Estimates from a network trained on simulations for materials that may not exist

When the a-SiO2/a-HfO2 interface with Y–Mo oxide interlayer (cation ratio 75:25) is calculated with ML-r2SCAN (remark: a learned potential made the glass; this method failed a lab check; the HfO2 is largely crystalline), the threshold shift is -0.32 V.
We ran ML-HSE06 with spin–orbit coupling on the Ga0.6875Al0.3125As/In0.375Al0.0625Ga0.5625P heterojunction on GaAs(001) (remark: this method failed a lab check) and found that its hole barrier from the first layer into the second is 0.3 eV.
We ran ML-r²SCAN+rVV10 on Ni26P38Se36 glass (remark: a learned potential made the glass) and found that its density is 4.3 g/cm³.
We ran ML-r²SCAN with HSE06 band edges on Mg on As's site in FeAs4 (C2221) (remark: further charges may be stable) and found that its transition level above valence band (+1/0) is 0.4 eV.